Rough figures, taken from calculations and perturbed at random.

Going by approximate HSE06+SOC, the valence band discontinuity ΔE$_{v}$ (positive if higher in Si$_{0.90625}$Sn$_{0.09375}$) for the Si$_{0.90625}$Sn$_{0.09375}$–germanium heterointerface, pseudomorphic on Si(001) should be -0.61 eV.
This section concerns the KNb$_{0.75}$Sb$_{0.25}$O$_{3}$–barium titanate heterointerface, pseudomorphic on SrTiO$_{3}$(001), whose valence band discontinuity ΔE$_{v}$ (positive if higher in KNb$_{0.75}$Sb$_{0.25}$O$_{3}$) in approximate dielectric-dependent hybrid+SOC is -0.8 eV.
Next is the GaAs$_{0.8125}$Sb$_{0.1875}$–aluminum arsenide heterointerface, pseudomorphic on GaAs(110), where approximate HSE06+SOC puts the valence band discontinuity ΔE$_{v}$ (positive if higher in GaAs$_{0.8125}$Sb$_{0.1875}$) at about 0.8 eV.
The valence band discontinuity ΔE$_{v}$ (positive if higher in In$_{0.0625}$Al$_{0.9375}$As$_{0.6875}$P$_{0.3125}$) for the In$_{0.0625}$Al$_{0.9375}$As$_{0.6875}$P$_{0.3125}$–aluminum arsenide heterointerface, pseudomorphic on GaAs(001), according to approximate HSE06+SOC, is about 0.04 eV.
For the β-Al$_{0.25}$In$_{0.25}$Ga$_{1.5}$O$_{3}$–β-Al$_{0.5}$In$_{0.25}$Ga$_{1.25}$O$_{3}$ heterointerface, pseudomorphic on β-Ga$_{2}$O$_{3}$(010) (remark: this method failed a lab check: barrier for holes), approximate dielectric-dependent hybrid+SOC gives the valence band discontinuity ΔE$_{v}$ (positive if higher in β-Al$_{0.25}$In$_{0.25}$Ga$_{1.5}$O$_{3}$) as about 0.1 eV.
Checked the approximate dielectric-dependent hybrid+SOC valence band discontinuity ΔE$_{v}$ (positive if higher in SrHf$_{0.25}$Ge$_{0.75}$O$_{3}$) for the SrHf$_{0.25}$Ge$_{0.75}$O$_{3}$–AgNb$_{0.75}$Sb$_{0.25}$O$_{3}$ heterointerface, pseudomorphic on SrHf$_{0.25}$Ge$_{0.75}$O$_{3}$(001) and got -0.84 eV.
The approximate HSE06+SOC data give the valence band discontinuity ΔE$_{v}$ (positive if higher in CdTe) for the cadmium telluride–magnesium telluride heterointerface, pseudomorphic on CdTe(110) as about 0.6 eV.
This section concerns the GaAs$_{0.375}$P$_{0.625}$–Al$_{0.3125}$Ga$_{0.6875}$As$_{0.1875}$P$_{0.8125}$ heterointerface, pseudomorphic on GaP(001), whose valence band discontinuity ΔE$_{v}$ (positive if higher in GaAs$_{0.375}$P$_{0.625}$) in approximate HSE06+SOC is about 0.2 eV.
For the InAs$_{0.125}$P$_{0.875}$–In$_{0.625}$Ga$_{0.375}$As heterointerface, pseudomorphic on InP(001), approximate HSE06+SOC gives the valence band discontinuity ΔE$_{v}$ (positive if higher in InAs$_{0.125}$P$_{0.875}$) as about -0.26 eV.
For the barium titanate–Sr$_{0.5}$Ca$_{0.5}$Sn$_{0.25}$Ti$_{0.75}$O$_{3}$ heterointerface, pseudomorphic on BaTiO$_{3}$(001), we find the approximate dielectric-dependent hybrid+SOC valence band discontinuity ΔE$_{v}$ (positive if higher in BaTiO$_{3}$) to be about 0.41 eV.
